According to ML-r²SCAN, a (2 2 1)-oriented surface of Ta2ZrBi in P4_2/mmc has a work function of 3.73 eV.
According to ML-r²SCAN, CrV on a SiO2 substrate (remark: a learned potential made the glass; this method failed a lab check) has an effective work function of 3.95 eV.
According to ML-r²SCAN, the (114) surface of ZnSnN2 in P-4m2 (from the bulk band edges) has an IP of 5.51 eV.
At the ML-r2SCAN+rVV10 level, orthorhombic CaBr2(100) covered by rhombohedral RbLaO2(0001) (remark: this method failed a lab check) shows an interface separation energy of 0.12 J m-2.
According to ML-r2SCAN+rVV10, a (1 1 0)-oriented surface of ordered WTe1.5Se0.5 in Pmn2_1 has a specific surface energy of 0.65 J m-2.
At the ML-r²SCAN level, Ag4GaSn in P-6m2 shows a bare plasma frequency ωpl of 6.77 eV.
According to ML-r²SCAN, ordered BaZn2Ga1.5Al0.5 in P-4m2 has a bare plasma frequency ωpl of 5.00 eV.
At the ML-r²SCAN level, the strontium–molybdenum anti-site defect pair in SrMoO4 in P-1 (charge: 0) shows a ΔE for site exchange of a nearby atom pair of 5.94 eV.
At the ML-r2SCAN+rVV10 with HSE06 band edges level, Fm-3m Cs2PbCl6(111) on P63mc ZnO(0001)B, fit 3 shows a VBM of Cs2PbCl6 relative to ZnO of -1.57 eV.
According to ML-r²SCAN, melt-quenched amorphous Zr31P69 (remark: a learned potential made the glass) has a ΔEf of -0.80 eV/atom.
According to ML-r²SCAN, crystalline W3HfN4 on amorphous Al2O3 (remark: a learned potential made the glass) has an unrelaxed work of separation of 1.29 J m-2.
According to ML-r2SCAN+rVV10 with HSE06 band edges, the single-layer MoSe2/Bi(01-12) interface (remark: this method failed a lab check) has a φBn of 0.55 eV.